At the ML-r2SCAN+U level, AgCoScF6 [P-31c, trigonal] shows a hole effective mass mh* of 9 m_0. According to ML-r²SCAN, Cs2Pt2Sb [R3m, rhombohedral] has a resistivity ρ at 300 K of 61 μΩ cm. According to ML-HSE06 with spin–orbit coupling, the In0.4375Al0.5625As0.75Sb0.25/InAlAs (50% In) interface, (001) orientation, at the in-plane lattice constant of GaAs (remark: this method failed a lab check) has a CBO (In0.5Al0.5As − In0.4375Al0.5625As0.75Sb0.25) of 0.0 eV. At the ML-r2SCAN with hybrid band edges level, Al0.8B0.2O0.6N0.6/4H-SiC (remark: a learned potential made the glass; this method failed a lab check) shows a conduction-edge offset (Al0.8B0.2O0.6N0.6 relative to 4H-SiC) of 0.9 eV.